{"compound": "Rb₇Ta₂CO₉", "space_group": "Imm2", "method": "ML-r2SCAN+SOC", "linear spin-splitting coefficient for holes [eV Å]": 0.0715}
{"compound": "AgAsOH₄", "space_group": "P2₁/c", "method": "ML-r2SCAN+SOC", "linear spin-splitting coefficient for holes [eV Å]": 0.0000}
{"compound": "BaSbF₇", "space_group": "P2₁/m", "method": "ML-r2SCAN+SOC", "linear spin-splitting coefficient for holes [eV Å]": 0.0000}
{"compound": "C₂H₄ClN₃", "space_group": "P2₁/c", "method": "ML-r2SCAN+SOC", "linear spin-splitting coefficient for holes [eV Å]": 0.0000}
{"compound": "Cs2PdMg2Se4", "space_group": "Fmmm", "method": "ML-r2SCAN+SOC", "linear spin-splitting coefficient for holes [eV Å]": 0.0000}
{"compound": "CsAu₂P", "space_group": "Cmcm", "method": "ML-r2SCAN+SOC", "linear spin-splitting coefficient for holes [eV Å]": 0.0000}
{"compound": "Fr3B6As6AtH12", "space_group": "R-3m", "method": "ML-r2SCAN+SOC", "linear spin-splitting coefficient for holes [eV Å]": 0.0000}
{"compound": "Cs3Mg2SnBr9", "space_group": "P-3m1", "method": "ML-r2SCAN+SOC", "linear spin-splitting coefficient for holes [eV Å]": 0.0000}
{"compound": "C₉H₁₂W₂O₇S", "space_group": "P-1", "method": "ML-r2SCAN+SOC", "linear spin-splitting coefficient for holes [eV Å]": 0.0000}
{"compound": "ZnMnRhO₄", "space_group": "Imma", "method": "ML-r2SCAN+SOC", "linear spin-splitting coefficient for holes [eV Å]": 0.0000}
{"compound": "Nb₃SI₃Cl₄", "space_group": "P3m1", "method": "ML-r2SCAN+SOC", "linear spin-splitting coefficient for holes [eV Å]": 0.0987}
{"compound": "Y₃SiN₄F", "space_group": "I4/mcm", "method": "ML-r2SCAN+SOC", "linear spin-splitting coefficient for holes [eV Å]": 0.0000}
{"compound": "LiHf₂N₃", "space_group": "P4₂nm", "method": "ML-r2SCAN+SOC", "linear spin-splitting coefficient for holes [eV Å]": 0.1244}
{"compound": "Cs₂Ge₃Br₈", "space_group": "I-4", "method": "ML-r2SCAN+SOC", "linear spin-splitting coefficient for holes [eV Å]": 0.1629}
{"compound": "Cd2Pa2O7", "space_group": "Cmmm", "method": "ML-r2SCAN+SOC", "linear spin-splitting coefficient for holes [eV Å]": 0.0000}
{"compound": "U3SI3F4", "space_group": "P1", "method": "ML-r2SCAN+SOC", "linear spin-splitting coefficient for holes [eV Å]": 0.2155}
{"compound": "CaTi₂WO₈", "space_group": "C2/m", "method": "ML-r2SCAN+SOC", "linear spin-splitting coefficient for holes [eV Å]": 0.0000}
{"compound": "LiScPbSe4", "space_group": "Imma", "method": "ML-r2SCAN+SOC", "linear spin-splitting coefficient for holes [eV Å]": 0.0000}
{"compound": "FrCrF₄", "space_group": "C2/c", "method": "ML-r2SCAN+SOC", "linear spin-splitting coefficient for holes [eV Å]": 0.0000}
{"compound": "Ba₂AuO₂Cl", "space_group": "R-3m", "method": "ML-r2SCAN+SOC", "linear spin-splitting coefficient for holes [eV Å]": 0.0000}
{"compound": "K₂CdO(O₂)", "space_group": "Cc", "method": "ML-r2SCAN+SOC", "linear spin-splitting coefficient for holes [eV Å]": 0.0647}
{"compound": "PbB2Br8", "space_group": "C2/c", "method": "ML-r2SCAN+SOC", "linear spin-splitting coefficient for holes [eV Å]": 0.0000}
{"compound": "Ca₃In₂As₄", "space_group": "Pnnm", "method": "ML-r2SCAN+SOC", "linear spin-splitting coefficient for holes [eV Å]": 0.0000}
{"compound": "Rb4KNaSb2", "space_group": "C2/m", "method": "ML-r2SCAN+SOC", "linear spin-splitting coefficient for holes [eV Å]": 0.0000}
{"compound": "PaTa2B3O12", "space_group": "C2/c", "method": "ML-r2SCAN+SOC", "linear spin-splitting coefficient for holes [eV Å]": 0.0000}
{"compound": "Ba₅Sr₁₀Sb₆Se₃O₃", "space_group": "R3", "method": "ML-r2SCAN+SOC", "linear spin-splitting coefficient for holes [eV Å]": 0.0961}
{"compound": "Cs₂KAsBr₆", "space_group": "Fm-3m", "method": "ML-r2SCAN+SOC", "linear spin-splitting coefficient for holes [eV Å]": 0.0000}
{"compound": "Fr6Tl6I6BrCl5", "space_group": "C2/m", "method": "ML-r2SCAN+SOC", "linear spin-splitting coefficient for holes [eV Å]": 0.0000}
{"compound": "Sr₃Se₂S", "space_group": "P-3m1", "method": "ML-r2SCAN+SOC", "linear spin-splitting coefficient for holes [eV Å]": 0.0000}
{"compound": "CsBSe3", "space_group": "P21/c", "method": "ML-r2SCAN+SOC", "linear spin-splitting coefficient for holes [eV Å]": 0.0000}
{"compound": "Ba₃YScSe₆", "space_group": "P-1", "method": "ML-r2SCAN+SOC", "linear spin-splitting coefficient for holes [eV Å]": 0.0000}
{"compound": "C₄H₅N₂O₃P", "space_group": "P2₁/c", "method": "ML-r2SCAN+SOC", "linear spin-splitting coefficient for holes [eV Å]": 0.0000}